Surrogate-model predictions

Formula  Theory  Separation work [J m⁻²]
Cmcm ScSi (010) deposited on Pbam Ru<sub>5</sub>Si<sub>3</sub> (110)  estimated r²SCAN+rVV10  4.21